Rough figures, taken from calculations and perturbed at random

According to approximate HSE06, Si on Hf's site next to Y on Hf's site in HfO2 (space group Pca21) has a binding energy for (Si$_\text{Hf}$–Y$_\text{Hf}$)$^{0}$ formed from Si$_\text{Hf}^{+}$ + Y$_\text{Hf}^{-}$ (positive = bound) of 0.32 eV.
According to approximate HSE06, P on Si's site next to Zn on Si's site in diamond cubic Si (space group Fd-3m) has a binding energy for E$_{F}$ at the CBM (positive = bound) of 1.41 eV.
According to approximate HSE06, a Si-on-Hf antisite defect neighboring a Si-on-Hf antisite defect (Si$_\text{Hf}$–Si$_\text{Hf}$) in zircon-type HfSiO$_{4}$ (remark: some electrons of Si_Hf–Si_Hf(-4) may be the host's own; Si_Hf–Si_Hf(-4) may not be converged) has a binding energy for (Si$_\text{Hf}$–Si$_\text{Hf}$)$^{4-}$ formed from Si$_\text{Hf}^{2-}$ + Si$_\text{Hf}^{2-}$ (positive = bound) of 0.73 eV.
At the approximate HSE06 level, a Ta-for-Mo substitution neighboring H at an interstitial site (Ta$_\text{Mo}$–H$_\text{i}$) in molybdenite (MoS$_{2}$) (space group P6$_{3}$/mmc, No. 194) shows a binding energy for neutral defects (positive = bound) of 1.03 eV.
At the approximate HSE06 level, a W-for-In substitution neighboring a native O interstitial (W$_\text{In}$–O$_\text{i}$) in c-In$_{2}$O$_{3}$ shows a binding energy for neutral defects (positive = bound) of 4.07 eV.
At the approximate HSE06 level, a Mg-for-Zr substitution neighboring a Si-for-Zr substitution (Mg$_\text{Zr}$–Si$_\text{Zr}$) in baddeleyite (ZrO$_{2}$) (remark: some electrons of Mg_Zr–Si_Zr(-3) may be the host's own; some electrons of Si_Zr(-2) may be the host's own) shows a binding energy for E$_{F}$ at the CBM (positive = bound) of -0.26 eV.
At the approximate HSE06 level, a N-for-O substitution neighboring a N-for-O substitution (N$_\text{O}$–N$_\text{O}$) in HfZrO$_{4}$ (space group Pc, No. 7) (an ordered alloy) shows a binding energy for (N$_\text{O}$–N$_\text{O}$)$^{3+}$ formed from N$_\text{O}^{+}$ + N$_\text{O}^{2+}$ (positive = bound) of 3.44 eV.
At the approximate HSE06 level, an Al-for-Si substitution neighboring a vanadium-for-Si substitution in 4H-SiC shows a binding energy for neutral defects (positive = bound) of 1.63 eV.
According to approximate HSE06, a S-for-O substitution neighboring H at an interstitial site (S$_\text{O}$–H$_\text{i}$) in β-Ga$_{2}$O$_{3}$ (space group C2/m, No. 12) has a binding energy for (S$_\text{O}$–H$_\text{i}$)$^{+}$ formed from S$_\text{O}^{0}$ + H$_\text{i}^{+}$ (positive = bound) of 0.14 eV.
According to approximate HSE06, an Al-for-Si substitution neighboring a Ti-for-Si substitution (Al$_\text{Si}$–Ti$_\text{Si}$) in beta-Si$_{3}$N$_{4}$ has a binding energy for (Al$_\text{Si}$–Ti$_\text{Si}$)$^{-}$ formed from Al$_\text{Si}^{-}$ + Ti$_\text{Si}^{0}$ (positive = bound) of 0.02 eV.
According to approximate HSE06, a Hf-for-Al substitution neighboring a N-for-O substitution (Hf$_\text{Al}$–N$_\text{O}$) in theta-Al$_{2}$O$_{3}$ (remark: the host may rearrange around Hf_Al–N_O(+3)) has a binding energy for (Hf$_\text{Al}$–N$_\text{O}$)$^{3+}$ formed from Hf$_\text{Al}^{+}$ + N$_\text{O}^{2+}$ (positive = bound) of -1.29 eV.
At the approximate HSE06 level, Cl on Se's site next to Cl on Se's site in 2H-WSe2 (space group P63/mmc) (remark: Cl_Se–Cl_Se(+2) has its parts in two layers) shows a binding energy for (Cl$_\text{Se}$–Cl$_\text{Se}$)$^{2+}$ formed from Cl$_\text{Se}^{+}$ + Cl$_\text{Se}^{+}$ (positive = bound) of -0.12 eV.
According to approximate HSE06, a Sr-for-La substitution neighboring an O monovacancy (Sr$_\text{La}$–V$_\text{O}$) in rhombohedral perovskite LaAlO$_{3}$ has a binding energy for E$_{F}$ at the CBM (positive = bound) of 0.14 eV.
According to approximate HSE06, Al on Sc's site next to a vacancy of Sc in cubic Sc2O3 (space group Ia-3) (remark: the host may rearrange around Al_Sc–v_Sc(+2); the host may rearrange around v_Sc(+2); a lower state of v_Sc(+2) may be missing) has a binding energy for (Al$_\text{Sc}$–V$_\text{Sc}$)$^{2+}$ formed from Al$_\text{Sc}^{0}$ + V$_\text{Sc}^{2+}$ (positive = bound) of 1.02 eV.
According to approximate HSE06, a Si-for-Ga substitution neighboring a Si-for-Ga substitution (Si$_\text{Ga}$–Si$_\text{Ga}$) in zinc-blende GaAs (space group F$\bar{4}$3m, No. 216) has a binding energy for (Si$_\text{Ga}$–Si$_\text{Ga}$)$^{2+}$ formed from Si$_\text{Ga}^{+}$ + Si$_\text{Ga}^{+}$ (positive = bound) of -0.59 eV.
At the approximate HSE06 level, H at an interstitial site neighboring H at an interstitial site (H$_\text{i}$–H$_\text{i}$) in wurtzite BeO (space group P6$_{3}$mc, No. 186) shows a binding energy for neutral defects (positive = bound) of 4.03 eV.
At the approximate HSE06 level, a Si-for-La substitution neighboring a Si-for-La substitution (Si$_\text{La}$–Si$_\text{La}$) in hexagonal La$_{2}$O$_{3}$ (space group P$\bar{3}$m1, No. 164) shows a binding energy for neutral defects (positive = bound) of 1.12 eV.
According to approximate HSE06, B at a substitutional site neighboring P at a substitutional site (B$_\text{Ge}$–P$_\text{Ge}$) in Ge-I has a binding energy for (B$_\text{Ge}$–P$_\text{Ge}$)$^{0}$ formed from B$_\text{Ge}^{-}$ + P$_\text{Ge}^{+}$ (positive = bound) of 0 eV.
According to approximate HSE06, a Be-for-Al substitution neighboring a C-for-As substitution (Be$_\text{Al}$–C$_\text{As}$) in zinc-blende AlAs (remark: Be_Al–C_As(0) may not be converged) has a binding energy for (Be$_\text{Al}$–C$_\text{As}$)$^{0}$ formed from Be$_\text{Al}^{-}$ + C$_\text{As}^{-}$ + 2 h⁺ (positive = bound) of -0.31 eV.
At the approximate HSE06 level, Al at a substitutional site neighboring a native C interstitial (Al$_\text{C}$–C$_\text{i}$) in C (space group Fd$\bar{3}$m, No. 227) (remark: Al_C–C_i(+3) has rearranged away from the named sites; Al_C–C_i(+3) may not be converged) shows a binding energy for (Al$_\text{C}$–C$_\text{i}$)$^{3+}$ formed from Al$_\text{C}^{+}$ + C$_\text{i}^{+}$ + h⁺ (positive = bound) of 5.29 eV.
According to approximate HSE06, a Si-for-Ga substitution neighboring an In monovacancy (Si$_\text{Ga}$–V$_\text{In}$) in CuAu-I ordered InGaAs$_{2}$ (an ordered alloy) (remark: Si_Ga–v_In(-1) can rearrange into a lower defect; Si_Ga–v_In can rearrange into a lower defect; v_In can rearrange into a lower defect) has a binding energy for (Si$_\text{Ga}$–V$_\text{In}$)$^{-}$ formed from Si$_\text{Ga}^{+}$ + V$_\text{In}^{2-}$ (positive = bound) of 0.38 eV.
At the approximate HSE06 level, a P-for-Ge substitution neighboring a P-for-Si substitution (P$_\text{Ge}$–P$_\text{Si}$) in zinc-blende SiGe (an ordered alloy) (remark: P_Ge–P_Si can rearrange into a lower defect; P_Si(+1) can rearrange into a lower defect) shows a binding energy for E$_{F}$ at the CBM (positive = bound) of 0.45 eV.
At the approximate HSE06 level, a B-for-Al substitution neighboring an Al monovacancy (B$_\text{Al}$–V$_\text{Al}$) in wurtzite AlN (remark: B_Al–v_Al(+3) can rearrange into a lower defect; the host may rearrange around B_Al–v_Al(+3); B_Al–v_Al can rearrange into a lower defect; v_Al can rearrange into a lower defect) shows a binding energy for (B$_\text{Al}$–V$_\text{Al}$)$^{3+}$ formed from B$_\text{Al}^{+}$ + V$_\text{Al}^{+}$ + h⁺ (positive = bound) of 0.51 eV.
At the approximate HSE06 level, a F-for-O substitution neighboring a Sn-for-In substitution (F$_\text{O}$–Sn$_\text{In}$) in InGaZnO$_{4}$ (space group P2/m, No. 10) (an ordered alloy) shows a binding energy for (F$_\text{O}$–Sn$_\text{In}$)$^{2+}$ formed from F$_\text{O}^{+}$ + Sn$_\text{In}^{+}$ (positive = bound) of -0.37 eV.
According to approximate HSE06, a Zn-for-Ga substitution neighboring a P monovacancy (Zn$_\text{Ga}$–V$_\text{P}$) in zinc-blende GaP (space group F$\bar{4}$3m, No. 216) (remark: v_P can rearrange into a lower defect) has a binding energy for neutral defects (positive = bound) of 2.1 eV.
According to approximate HSE06, C on Ga's site next to Mn on Ga's site in wurtzite GaN (space group P63mc) has a binding energy for (C$_\text{Ga}$–Mn$_\text{Ga}$)$^{0}$ formed from C$_\text{Ga}^{+}$ + Mn$_\text{Ga}^{-}$ (positive = bound) of 1.09 eV.
According to approximate HSE06, a Si-for-In substitution neighboring a P monovacancy (Si$_\text{In}$–V$_\text{P}$) in zinc-blende InP has a binding energy for (Si$_\text{In}$–V$_\text{P}$)$^{2+}$ formed from Si$_\text{In}^{+}$ + V$_\text{P}^{+}$ (positive = bound) of -0.55 eV.
According to approximate HSE06, a B monovacancy neighboring H at an interstitial site (V$_\text{B}$–H$_\text{i}$) in zinc-blende BAs has a binding energy for E$_{F}$ at the VBM (positive = bound) of 2.03 eV.
According to approximate HSE06, Ga on Mg's site next to N on O's site in MgO (space group Fm-3m) has a binding energy for (Ga$_\text{Mg}$–N$_\text{O}$)$^{+}$ formed from Ga$_\text{Mg}^{+}$ + N$_\text{O}^{0}$ (positive = bound) of 0.3 eV.
According to approximate HSE06, a Ga-for-Si substitution neighboring a S-for-O substitution (Ga$_\text{Si}$–S$_\text{O}$) in α-quartz SiO$_{2}$ has a binding energy for (Ga$_\text{Si}$–S$_\text{O}$)$^{+}$ formed from Ga$_\text{Si}^{0}$ + S$_\text{O}^{+}$ (positive = bound) of 2.89 eV.
According to approximate HSE06, a Zr-for-Y substitution neighboring H at an interstitial site (Zr$_\text{Y}$–H$_\text{i}$) in C-type Y$_{2}$O$_{3}$ has a binding energy for (Zr$_\text{Y}$–H$_\text{i}$)$^{2-}$ formed from Zr$_\text{Y}^{-}$ + H$_\text{i}^{-}$ (positive = bound) of -0.29 eV.
At the approximate HSE06 level, a Cl-for-O substitution neighboring a Sn-for-Zn substitution (Cl$_\text{O}$–Sn$_\text{Zn}$) in wurtzite ZnO (space group P6$_{3}$mc, No. 186) shows a binding energy for (Cl$_\text{O}$–Sn$_\text{Zn}$)$^{+}$ formed from Cl$_\text{O}^{+}$ + Sn$_\text{Zn}^{+}$ + e⁻ (positive = bound) of -0.61 eV.